| Formula | Symmetry | Method | sub-bandgap reflectance |
|---|---|---|---|
| SrGd₂Cl₈ | #148 | ML-hybrid DFT (HSE06) | 0.073 |
| RbGd₂NaSe₄ | #63 | ML-hybrid DFT (HSE06) | 0.152 |
| Li2BiAsS4 | P21 | ML-r2SCAN+U and HSE06 | 0.201 |
| AgGaTeSe | #24 | ML-hybrid DFT (HSE06) | 0.224 |
| TaRhGe | #216 | ML-DFT (r2SCAN) | 0.378 |
| LiCa2ReN4 | P21/m | ML-DFT (r2SCAN) | 0.149 |
| potassium orthonitrate | #62 | ML-DFT (r2SCAN) | 0.0467 |
| BiN₃O₉ | #20 | ML-DFT (r2SCAN) | 0.071 |